A fitted model's guesses for materials that may not exist (not first-principles results)

When TiPWCr (space group No. 216) is calculated with ML-r²SCAN, the visible transmittance T_vis at a film thickness of 10 nm is 14.1 %.

When Sc3Ir (space group No. 63) is calculated with ML-r²SCAN, the interband ε2 averaged over 800–2500 nm is 34.6.

We ran ML-r2SCAN+rVV10 on a-Mo35Si51P14 (at.%, density 2.065 g/cm³) (remark: a learned potential made the glass; the potential biases the coordination) and found that its average coordination number is 5.7.

We ran ML-r²SCAN on Zr2BiS (space group R3m) and found that its ε2 at 1.25 eV excluding the intraband (Drude) term is 26.2.

We ran ML-r²SCAN on TiCuGeNi (space group No. 129) and found that its lowest plasmon energy is 17.1 eV.

We ran ML-r2SCAN+U on SnV6O12 (space group No. 148) and found that its fractional change in magnetic moment per fractional change in volume is 0.28.

We ran ML-r²SCAN on Hf14Mg9Al28Zn (space group No. 139) and found that its ε2 at 1.25 eV excluding the intraband (Drude) term is 34.4.

When Zn3Co2NiS8O31 (space group C2/m) is calculated with ML-r2SCAN+U, the m*_DOS,h is 7.1 mₑ.

When orthorhombic K2Se3(100) on top of tetragonal ZrO2(001) is calculated with ML-r2SCAN+rVV10, the interface dipole barrier is -0.59 eV.

When Na2B4O7 (space group No. 110) is calculated with ML-r²SCAN, the average phonon frequency is 611 cm-1.

We ran ML-r²SCAN on a neutral missing manganese atom in MnCoAl2 (space group No. 164) and found that its change in net spin moment caused by a single vacancy is 0.773 μ_B.

We ran ML-r²SCAN on YHfAlSb4Se11 (space group C2/c) and found that its predicted direct band gap is 1.34 eV.